{"formula": "BiAl2SbO6", "sg": "P-4, No. 81", "xc": "ML-r²SCAN", "largest thickness coupling k2 [%]": 6.44}
{"formula": "K4SrSi3O9", "sg": "Ama2, No. 40", "xc": "ML-r²SCAN", "largest thickness coupling k2 [%]": 0.73}
{"formula": "GdBi2ScO6", "sg": "R3, No. 146", "xc": "ML-r²SCAN", "largest thickness coupling k2 [%]": 39.62}
{"formula": "Tm2Te2Se", "sg": "Imm2, No. 44", "xc": "ML-r2SCAN+rVV10 and r2SCAN", "largest thickness coupling k2 [%]": 0.76}
{"formula": "RbOH", "sg": "Cmc21", "xc": "ML-r²SCAN", "largest thickness coupling k2 [%]": 0.85}
{"formula": "CdZn4N4S", "sg": "Imm2, No. 44", "xc": "ML-r²SCAN", "largest thickness coupling k2 [%]": 0.90}
{"formula": "Rb3Li3La2Se3O3", "sg": "P-42m, No. 111", "xc": "ML-r²SCAN", "largest thickness coupling k2 [%]": 0.25}
{"formula": "Cu2GaBSe4", "sg": "I-4, No. 82", "xc": "ML-r²SCAN", "largest thickness coupling k2 [%]": 0.03}
{"formula": "H24C10N30O5", "sg": "P21, No. 4", "xc": "ML-r²SCAN", "largest thickness coupling k2 [%]": 0.56}
{"formula": "KCu2PSe4", "sg": "P213, No. 198", "xc": "ML-r²SCAN", "largest thickness coupling k2 [%]": 0.56}
{"formula": "BaSr7Ca4Sb8", "sg": "Cc", "xc": "ML-r2SCAN+rVV10 and r2SCAN", "largest thickness coupling k2 [%]": 0.50}
{"formula": "Mg2Mn3Cu2O10", "sg": "I-4, No. 82", "xc": "ML-r2SCAN+U and HSE06", "largest thickness coupling k2 [%]": 0.14}
{"formula": "Cu2FeBS4", "sg": "I-4, No. 82", "xc": "ML-r²SCAN", "largest thickness coupling k2 [%]": 0.02}
{"formula": "ordered AgIn0.5Al0.5SeS", "sg": "P4mm, No. 99", "xc": "ML-r²SCAN", "largest thickness coupling k2 [%]": 1.37}
{"formula": "MgSnAsP", "sg": "Cc", "xc": "ML-r²SCAN", "largest thickness coupling k2 [%]": 0.18}
{"formula": "Y2AgCoO4", "sg": "P-6m2, No. 187", "xc": "ML-r²SCAN", "largest thickness coupling k2 [%]": 0.07}
{"formula": "SrCaNiH4", "sg": "P213, No. 198", "xc": "ML-r²SCAN", "largest thickness coupling k2 [%]": 0.86}
{"formula": "AcInTeO6", "sg": "P312, No. 149", "xc": "ML-r²SCAN", "largest thickness coupling k2 [%]": 0.27}
{"formula": "GaAl2P3", "sg": "Cc", "xc": "ML-r²SCAN", "largest thickness coupling k2 [%]": 0.03}
{"formula": "K4BaSi3O9", "sg": "Ama2, No. 40", "xc": "ML-r²SCAN", "largest thickness coupling k2 [%]": 0.87}
{"formula": "Ag3BPd4Se2S6", "sg": "Cm", "xc": "ML-r²SCAN", "largest thickness coupling k2 [%]": 0.78}
{"formula": "Mg2GaAsN4", "sg": "Pmn21, No. 31", "xc": "ML-r²SCAN", "largest thickness coupling k2 [%]": 5.58}
{"formula": "CdIn2SiAs4", "sg": "I-42m, No. 121", "xc": "ML-r2SCAN+rVV10 and r2SCAN", "largest thickness coupling k2 [%]": 0.02}
{"formula": "Sr5Ca5P4O4", "sg": "I-4m2", "xc": "ML-r2SCAN+rVV10 and r2SCAN", "largest thickness coupling k2 [%]": 0.74}
{"formula": "MgZn2S3", "sg": "Cc, No. 9", "xc": "ML-r2SCAN+rVV10 and r2SCAN", "largest thickness coupling k2 [%]": 0.59}
{"formula": "MgAs2", "sg": "I4122, No. 98", "xc": "ML-r²SCAN", "largest thickness coupling k2 [%]": 0.00}
{"formula": "Eu2GeSe4", "sg": "P21", "xc": "ML-r2SCAN and HSE06", "largest thickness coupling k2 [%]": 4.06}
{"formula": "La3CoGaS7", "sg": "P63", "xc": "ML-r2SCAN and HSE06", "largest thickness coupling k2 [%]": 16.76}
{"formula": "Mg2ZrSnO6", "sg": "R3, No. 146", "xc": "ML-r²SCAN", "largest thickness coupling k2 [%]": 0.82}
{"formula": "ordered YAs0.5P0.5", "sg": "I-42d, No. 122", "xc": "ML-r²SCAN", "largest thickness coupling k2 [%]": 0.10}
{"formula": "PdZnGeS4", "sg": "Ama2, No. 40", "xc": "ML-r2SCAN+rVV10 and r2SCAN", "largest thickness coupling k2 [%]": 0.33}
{"formula": "BeGeAsP", "sg": "I212121, No. 24", "xc": "ML-r²SCAN", "largest thickness coupling k2 [%]": 0.12}